crystal & symmetry & method & bulk modulus [GPa] \\
\hline
K2IrAs2 & Cmcm & ML-r2SCAN+rVV10 & 30.7 \\
triclinic Sc₃AsSe₆ & No. 2 & ML-r2SCAN+rVV10 & 47.4 \\
hexagonal GdNi₃ZnB & No. 191 & ML-r2SCAN & 150 \\
Lu6PdCl10 & P-1 & ML-r2SCAN & 21.5 \\
monoclinic Ca₆NiIn & No. 11 & ML-r2SCAN & 24.1 \\
rhombohedral Sc₅Al₈ZnFeAu & No. 148 & ML-r2SCAN & 96 \\
trigonal Ti₃C₂ & No. 164 & ML-PBEsol & 161 \\
monoclinic Ca₂SrIn₂As₄ & No. 12 & ML-r2SCAN+rVV10 & 44.7 \\
Mn2CoGe & F-43m & ML-r2SCAN & 130 \\
monoclinic Be₁₅PoO₁₆ & No. 8 & ML-r2SCAN & 195 \\
orthorhombic YPdAg & No. 63 & ML-r2SCAN & 95 \\
C14H18Br2N2Pt & P-1 & ML-r2SCAN+rVV10 & 11.8 \\
hexagonal La₃Mg₃CuSi₂ & No. 189 & ML-r2SCAN & 58 \\
triclinic C₂₀H₃₈N₂O₈ & No. 2 & ML-r2SCAN+rVV10 & 13.7 \\
LiRuMgSi & P4mm & ML-r2SCAN & 69 \\
tetragonal BeAl₄ZnPd₆ & No. 123 & ML-r2SCAN+rVV10 & 173 \\